Estimates, from a fitted model

# ML-estimated average atomic volume [Å³]; ML-estimated elastic modulus [GPa]
Sm3Bi6B4Cl3O18 | 14.76, 91
Zn2PH3O6 | 10.24, 64
Cs2ZnI4 | 47.1, 12.1
P2_1/c Ga3Fe2Si3 | 13.89, 195
K3CaO3 | 19.25, 49.6
Au2B3 | 11.26, 157
Ca2SnS3F2 | 19.46, 69
Cu0.35Ag0.65I | 31.7, 22.9
ZnH6C2ONI | 12.58, 18.7
TlNdS2 | 27.3, 61
Zr3Pt3C4 | 13.41, 223
Mn3PBr3 | 24.6, 39.9
LiMgTlCd | 20.4, 45.8
Rb2Ni4P4O15 | 12.74, 105
N2Cd | 15.10, 74
Sc15Mo3Ru2O23 | 11.82, 208
I-43d S12Mg3Ni4 | 17.24, 97
SnCoCl6 | 24.6, 25.6
Nd4Cu4Br5 | 25.7, 47.7
KSiNiO3F | 13.17, 107
Al7H10O2Se12N3 | 18.91, 29.9
Cu2Sn3O6 | 13.89, 82
BiFeS3 | 21.8, 56
LiC3N4H6Cl | 10.93, 18.2